Estimates for ideal, clean interfaces

Calculations on cubic RuGe(100) with a trigonal La₂O₃(0001) overlayer with surrogate r2SCAN+rVV10 yield a work of separation (WoS) of 1.45 J/m².
Calculations on orthorhombic InOF(101) with a cubic ZrO₂(110) overlayer with surrogate r2SCAN+rVV10 yield a work of separation (WoS) of 1.74 J/m².
Calculations on tetragonal Nb₅Si₃(100) with a cubic NdZn(100) overlayer with surrogate r2SCAN+rVV10 yield a work of separation (WoS) of 3.18 J/m².
With surrogate r2SCAN+rVV10, we obtain for cubic ZrRu(110) with an orthorhombic LaRh(010) overlayer a work of separation (WoS) of 2.37 J/m².
Calculations on rhombohedral LaAlO₃(0001) with a cubic VH₂(111) overlayer with surrogate r2SCAN+rVV10 (remark: this method failed a lab check: work of separation) yield a work of separation (WoS) of 0.81 J/m².
With surrogate r2SCAN+rVV10, we obtain for C2/m Ni3Sn4(100) on Im-3m Na(100) a work of separation (WoS) of 1.37 J/m².
Calculations on Pm-3n V3Sb(110) on Cmmm Nb5B6(010) with surrogate r2SCAN+rVV10 yield a work of separation (WoS) of 5.08 J/m².
With surrogate r2SCAN+rVV10, we obtain for cubic VTc(110) with a hexagonal LaZn₅(101̄0) overlayer a work of separation (WoS) of 3.42 J/m².
With surrogate r2SCAN+rVV10, we obtain for orthorhombic CrB₄(101) with a tetragonal NbAs(001) overlayer a work of separation (WoS) of 4.33 J/m².
Calculations on P-3m1 Ti2O(01-11) on Im-3m Cr(110) with surrogate r2SCAN+rVV10 yield a work of separation (WoS) of 3.11 J/m².
Calculations on P63/mmc Ru(0001) on Cmc21 BaZnF4(110) with surrogate r2SCAN+rVV10 (remark: this method failed a lab check: work of separation) yield a work of separation (WoS) of 0.71 J/m².
With surrogate r2SCAN+rVV10, we obtain for P63/mmc Tc(0001) on P63mc CdS(11-20) (remark: this method failed a lab check: work of separation) a work of separation (WoS) of 1.94 J/m².
With surrogate r2SCAN+rVV10, we obtain for cubic ScPd₃(100) with a cubic Ba₃SnO(100) overlayer a work of separation (WoS) of 2.28 J/m².
With surrogate r2SCAN+rVV10, we obtain for P63/mmc Ti2InN(0001) on Cmc21 Bi2SiO5(100) (remark: this method failed a lab check: work of separation) a work of separation (WoS) of 5.1 J/m².
With surrogate r2SCAN+rVV10, we obtain for orthorhombic PtO₂(010) with a tetragonal PdS(001) overlayer a work of separation (WoS) of 1.21 J/m².
With surrogate r2SCAN+rVV10, we obtain for W(100) (Pm3̄n) with an orthorhombic TiSi(110) overlayer a work of separation (WoS) of 4.62 J/m².
Calculations on cubic K₂Se(111) with a cubic Rh(100) overlayer with surrogate r2SCAN+rVV10 (remark: this method failed a lab check: work of separation) yield a work of separation (WoS) of 1.04 J/m².
Calculations on hexagonal TaGe₂(0001) with a cubic Na(100) overlayer with surrogate r2SCAN+rVV10 yield a work of separation (WoS) of 1.12 J/m².
Calculations on hexagonal Cd(0001) with a cubic ScPd₃(111) overlayer with surrogate r2SCAN+rVV10 yield a work of separation (WoS) of 2.33 J/m².
With surrogate r2SCAN+rVV10, we obtain for orthorhombic TaB(010) with a hexagonal Mg(101̄1) overlayer a work of separation (WoS) of 3.27 J/m².
With surrogate r2SCAN+rVV10, we obtain for Pm-3n Nb3Au(100) on Im-3m K(110) a work of separation (WoS) of 1.16 J/m².
Calculations on orthorhombic Cu₃Ge(100) with a cubic TiRe(100) overlayer with surrogate r2SCAN+rVV10 yield a work of separation (WoS) of 3.76 J/m².
Calculations on orthorhombic LaRh(010) with a hexagonal Ru₂B₃(101̄0) overlayer with surrogate r2SCAN+rVV10 yield a work of separation (WoS) of 2.96 J/m².
With surrogate r2SCAN+rVV10, we obtain for orthorhombic DyCl₃(001) with an orthorhombic HfSi₂(021) overlayer (remark: this method failed a lab check: work of separation) a work of separation (WoS) of 0.4 J/m².
Calculations on rhombohedral Ti₈C₅(011̄5) with a hexagonal AlTi₄N₃(0001) overlayer with surrogate r2SCAN+rVV10 yield a work of separation (WoS) of 3.88 J/m².
Calculations on P63/mmc V2AlC(0001) on Fm-3m GeTe(111) with surrogate r2SCAN+rVV10 (remark: this method failed a lab check: work of separation) yield a work of separation (WoS) of 2.99 J/m².
Calculations on monoclinic As₂Te₃(100) with a cubic Ta(100) overlayer with surrogate r2SCAN+rVV10 (remark: this method failed a lab check: work of separation) yield a work of separation (WoS) of 3.63 J/m².
With surrogate r2SCAN+rVV10, we obtain for P4/mmm MnPd(001) on Fm-3m NaCl(100) (remark: this method failed a lab check: work of separation) a work of separation (WoS) of 0.59 J/m².
Calculations on cubic SrS(100) with a cubic Na₂O(110) overlayer with surrogate r2SCAN+rVV10 yield a work of separation (WoS) of 0.55 J/m².
Calculations on tetragonal TiAl₃(101) with a trigonal Ta₂C(101̄0) overlayer with surrogate r2SCAN+rVV10 yield a work of separation (WoS) of 5.41 J/m².
With surrogate r2SCAN+rVV10, we obtain for tetragonal Na₄OI₂(001) with a hexagonal Nb₃S₄(101̄0) overlayer (remark: this method failed a lab check: work of separation) a work of separation (WoS) of 0.57 J/m².
Calculations on rhombohedral RbHoS₂(101̄4) with a cubic FeNi₃(110) overlayer with surrogate r2SCAN+rVV10 (remark: this method failed a lab check: work of separation) yield a work of separation (WoS) of 1.56 J/m².